crystal, symmetry, method, k-linear spin-splitting coefficient of the valence band [eV Å]
Ca₂Zr₃S₈, No. 12, ML-r2SCAN with spin–orbit coupling, 0.0000